Estimates, from a fitted model

Columns: ML-estimated rigidity modulus [GPa]; ML-estimated formation energy [eV/atom]; ML-estimated volume per atom [Å³]; ML-estimated Debye temperature θ_D [kelvin]; ML-estimated melting point [K]
Zn2FeO6 (No. 189) = 30.2 -1.11 12.5 377 920
ScAlCu2 = 51 -0.41 14.8 385 1400
SiNiP2 = 64 -0.39 15.0 483 1200
Ca2.99Mg0.01Fe1.95Al0.05Si3O12 = 89 -2.99 10.9 726 1800
Mg2Si0.44Sn0.11Ge0.44Bi0.01 = 44.3 -0.30 22 482 1300
CaCd(SiO3)2 = 58 -2.93 11.9 518 1700
Al0.752Ge0.048Co6.32W0.88 = 100 -0.10 11.6 450 1500
W0.97Bi0.03O3 = 76 -2.15 13.8 376 1600
MoSc = 43.6 -0.07 18.9 308 1900
NiNbV = 71 -0.15 14.2 378 1600
Nd2Pd2O7 = 78 -2.10 12.5 445 1800
AlFeCu2 = 54 -0.13 12.4 371 1200
TeN = 16.2 0.66 19.7 190 640
TaTiV = 40.0 -0.03 16.7 243 1900
GeSb2O6 (Cc) = 53 -1.66 12.7 397 1300
Zr3Sn0.58Ge0.42C2 = 105 -0.98 15.7 506 2600
Ag2Ba3GeSe8Te2 = 16.4 -0.98 29 181 1000
B3Ni = 129 -0.13 7.6 815 1600
Li4O6 = 33.7 -1.22 8.8 598 790
Tm7S = 30.7 -0.56 28 192 1700
B3Ge0.57Si0.43 = 123 -0.06 10.5 856 1700
Ni3O = 65 -0.45 10.1 385 1400
Cu2Ga0.09Ge0.91Se3 = 21.8 -0.31 22 240 990
ReB1.7Ni0.3 = 181 -0.32 9.3 557 2200